Surrogate-model predictions

surrogate r²SCAN+rVV10 gives Ti₅Si₃(101̄0) covered by Cu₃Ge(001) a work of separation of 3.63 J/m². surrogate r²SCAN+rVV10 predicts that C2/c CaGa4O7(100) on P42/mnm MgF2(101) has a work of separation of 1.44 J/m². surrogate r²SCAN+rVV10 predicts that WB(001) covered by AuZn(110) has a work of separation of 2.46 J/m². surrogate r²SCAN+rVV10 gives P-3m1 Zr5Te6(11-20) on Im-3m Li(110) a work of separation of 1.35 J/m². surrogate r²SCAN+rVV10 gives rhombohedral MoS₂(0001) covered by SrPd₂(111) (remark: this method failed a lab check: work of separation) a work of separation of 1.22 J/m². surrogate r²SCAN+rVV10 gives YCo₅(101̄0) covered by δ-NbN(100) a work of separation of 3.17 J/m². surrogate r²SCAN+rVV10 gives P63/mmc AlTi4N3(0001) on C2/c BiO2(100) (remark: this method failed a lab check: work of separation) a work of separation of 6.12 J/m². surrogate r²SCAN+rVV10 gives HfSi₂(010) covered by Mo₃Te₄(101̄1) a work of separation of 1.75 J/m². surrogate r²SCAN+rVV10 predicts that Fd-3m YRh2(111) on Fd-3m LaRh2(111) has a work of separation of 4.11 J/m². surrogate r²SCAN+rVV10 predicts that P63/mmc Hf(10-10) on R-3m NaLuS2(0001) (remark: this method failed a lab check: work of separation) has a work of separation of 0.81 J/m². surrogate r²SCAN+rVV10 predicts that P-3m1 BaMg2P2(0001) on P-3m1 HfS2(0001) has a work of separation of 0.56 J/m². surrogate r²SCAN+rVV10 predicts that Mg₂SiO₄(100) covered by TiAl(101) (remark: this method failed a lab check: work of separation) has a work of separation of 1.12 J/m². surrogate r²SCAN+rVV10 gives Ir(111) on CdF2(110) (fluorite structure) (remark: this method failed a lab check: a work of adhesion's change between two substrates) a work of separation of 1.08 J/m². surrogate r²SCAN+rVV10 gives KCuO₂(010) covered by Ba₂PbO₄(001) a work of separation of 0.58 J/m². surrogate r²SCAN+rVV10 predicts that LaCuO₂(112̄0) covered by Ru(101̄0) (remark: this method failed a lab check: work of separation) has a work of separation of 1.58 J/m². surrogate r²SCAN+rVV10 predicts that C2/m HgCdO2(100) on Cmcm KCuO2(110) has a work of separation of 0.47 J/m². surrogate r²SCAN+rVV10 gives Cmcm VB(010) on Ibam SiS2(110) (remark: this method failed a lab check: work of separation) a work of separation of 1.91 J/m². surrogate r²SCAN+rVV10 gives AgScSe₂(0001) covered by Zn(0001) (remark: this method failed a lab check: work of separation) a work of separation of 1.27 J/m². surrogate r²SCAN+rVV10 gives the Ru(0001)/GaN(112̄0) (wurtzite type) interface (remark: this method failed its lab check) a work of separation of 2.53 J/m². surrogate r²SCAN+rVV10 predicts that cubic CuI(111)B covered by Li(110) (remark: this method failed a lab check: work of separation) has a work of separation of 0.97 J/m². surrogate r²SCAN+rVV10 gives VNi₃(112) covered by Ti₃O(0001) a work of separation of 5.32 J/m². surrogate r²SCAN+rVV10 predicts that C2/m TaAs2(20-1) on Fm-3m Ir2P(111) has a work of separation of 2.7 J/m². surrogate r²SCAN+rVV10 gives KNO₃(112̄0) covered by GaSe(0001) [P6₃/mmc] a work of separation of 0.19 J/m². surrogate r²SCAN+rVV10 gives SrGd₂O₄(001) covered by Lu(101̄1) (remark: this method failed a lab check: work of separation) a work of separation of 2.21 J/m². surrogate r²SCAN+rVV10 predicts that AlGaAs₂(100) [zincblende (110)] covered by CuGaSe₂(110) has a work of separation of 1.55 J/m². surrogate r²SCAN+rVV10 predicts that Ta₂Si(112) covered by TmTl(111) has a work of separation of 3.15 J/m². surrogate r²SCAN+rVV10 predicts that Si(100) covered by Ta₂N(0001) (remark: this method failed a lab check: work of separation) has a work of separation of 4.05 J/m². surrogate r²SCAN+rVV10 gives Al(111) covered by NiSi₂(111) a work of separation of 1.8 J/m². surrogate r²SCAN+rVV10 predicts that TeO₂(101) covered by ZrC(100) (remark: this method failed a lab check: work of separation) has a work of separation of 1.45 J/m². surrogate r²SCAN+rVV10 gives Ni₃N(112̄1) covered by Ni(111) a work of separation of 3.91 J/m². surrogate r²SCAN+rVV10 predicts that P63/mmc PdTe(0001) on C2/c BiVO4(010) (remark: this method failed a lab check: work of separation) has a work of separation of 0.74 J/m². surrogate r²SCAN+rVV10 gives Ni(111) on ReB2(10−10) (rhenium diboride structure) (remark: this method has passed no lab check, and failed one on pairs that react) a work of separation of 4.78 J/m².